Estimated by a model fitted to DFT

Formula & Functional & Remark & Work of separation [J/m²] \\
\hline
Ti$_4$O$_5$(101) (I4/m) on a Co(10-10) (P6$_3$/mmc) substrate & ML-estimated r²SCAN+rVV10 & - & 4.2 \\
Pm-3m TiIr3(100) on Pm-3m VTc(110) & ML-estimated r²SCAN+rVV10 & - & 5.8 \\
P6/mmm HfB2(10-11) on P63/mmc Mg(0001) & ML-estimated r²SCAN+rVV10 & - & 2.3 \\
Ru(0001) in contact with Li$_2$CO$_3$(001) (zabuyelite structure) & ML-estimated r²SCAN+rVV10 & this method failed a lab check: a work of adhesion's change between two substrates & 0.5 \\
P63/mmc Pt2B(0001) on I4/mmm Ba2ZrO4(001) & ML-estimated r²SCAN+rVV10 & this method failed a lab check: work of separation & 1 \\
NaBr(100) (Fm-3m) on a BaZrO$_3$(100) (Pm-3m) substrate & ML-estimated r²SCAN+rVV10 & - & 1 \\
RuO$_2$(101) (P4$_2$/mnm) on a ZnSiO$_3$(100) (C2/c) substrate & ML-estimated r²SCAN+rVV10 & this method failed a lab check: work of separation & 1.3 \\
TbHg(111) (Pm-3m) on a NbAs$_2$(10-1) (C2/m) substrate & ML-estimated r²SCAN+rVV10 & - & 2.6 \\
LaZn(110) (Pm-3m) on a CuGaS$_2$(110) (I-42d) substrate & ML-estimated r²SCAN+rVV10 & this method failed a lab check: work of separation & 1.9 \\
P-3m1 TiSe2(0001) on P-43n Ag3PO4(110) & ML-estimated r²SCAN+rVV10 & this method failed a lab check: work of separation & 0.6 \\
Mo$_5$Si$_3$(100) (I4/mcm) on a CuAl$_2$(101) (I4/mcm) substrate & ML-estimated r²SCAN+rVV10 & - & 3.8 \\
Y$_2$C(10-14) (R-3m) on a WO$_3$(001) (P4/nmm) substrate & ML-estimated r²SCAN+rVV10 & this method failed a lab check: work of separation & 3.8 \\